## La6Mg3Ti3Se6O4 (P1, #1)
ML-r²SCAN+rVV10 results
least unscreened plasma energy over polarisations: 0.5 eV

## LaSi6Ge6 (P6/mmm, #191)
ML-r2SCAN meta-GGA results
least unscreened plasma energy over polarisations: 2.0 eV

## intermetallic Sc3Cu7Al2 (R-3m, #166)
ML-r2SCAN meta-GGA results
least unscreened plasma energy over polarisations: 4.0 eV

## intermetallic La5PdNi4 (P4/mmm, #123)
ML-r2SCAN meta-GGA results
least unscreened plasma energy over polarisations: 4.5 eV

## strontium palladium fluoride Sr2Pd5F5 (Pmmm, #47)
ML-r2SCAN meta-GGA results
least unscreened plasma energy over polarisations: 0.7 eV

## intermetallic Pr3Cu3Sn2Pb (Cmm2, #35)
ML-r2SCAN meta-GGA results
least unscreened plasma energy over polarisations: 1.5 eV

## Ba5Pd2Ag (P4/mmm)
ML-r2SCAN meta-GGA results
least unscreened plasma energy over polarisations: 2.0 eV

## Sr2Cu4Ga3Sn (P-4m2)
ML-r2SCAN meta-GGA results
least unscreened plasma energy over polarisations: 3.1 eV